Estimates, from a fitted model

Columns: ML-estimated band gap [electron-volts]; ML-estimated Debye temperature θ_D [K]; ML-estimated atomic volume Ω [Å³]
NaNb3O10Sr2: 3.45 460 13.54
Zn$_{0.85}$Mn$_{0.15}$RhF$_{6}$: 2.10 300 12.29
In1.43Ga0.57HgS4: 2.09 220 22.7
Li2Co2Mo3O12: 2.36 370 12.90
Sr2Sb2Se5: 1.22 200 28.6
TiNaPO$_{5}$: 3.49 590 11.71
AlAgP$_{2}$Se$_{6}$: 2.15 190 23.5
Tl$_{2}$Ge$_{2}$Se$_{7}$: 1.61 150 28.1
Cr$_{0.85}$Y$_{0.15}$SiTe$_{3}$: 0.41 210 27.9
Au$_{3}$Mg$_{5}$O$_{9}$F: 2.49 390 11.61
C2/m Ag$_{4}$Li$_{2}$S$_{3}$: 1.39 210 18.32
GdNiOSe: 1.15 250 16.36
Mg$_{0.97}$Hf$_{0.03}$Te: 3.28 200 32.6
NaGaSe: 1.61 240 23.4
Ag3SH: 1.42 160 16.09
Cc Cd$_{3}$BaGeS$_{6}$: 2.80 230 24.4
Pt$_{3}$NiRb$_{6}$I$_{20}$: 1.09 110 38.5
Er(GaS2)3: 2.82 290 21.5
Tl$_{0.96}$In$_{0.9}$Sn$_{0.04}$Se$_{2}$: 1.46 150 28.0
ZnCa$_{2}$O$_{2}$Cl$_{2}$: 4.21 380 16.58
Fe$_{0.5}$Co$_{0.5}$Se: 0.74 220 18.77
BiCs$_{4}$P$_{3}$S$_{7}$: 2.09 140 31.4
SnCdLi$_{2}$Te$_{4}$: 1.13 170 31.8
Zn$_{0.78}$Mn$_{0.22}$Te: 2.23 210 28.7
RuO1.95S0.05: 0.65 570 10.38
Hf0.26Ti0.74O2: 3.32 570 10.84
CuAs$_{2}$: 0.99 300 18.39
I4/mmm Na2La2Ti3S10: 1.15 300 21.5
C2/c RhGaO$_{3}$: 2.11 500 10.11
CsTi0.24W1.76O6: 3.30 290 15.60
Hg$_{0.27}$Zn$_{0.73}$Te: 1.24 190 29.3
Se$_{0.7}$S$_{0.3}$: 2.08 150 26.7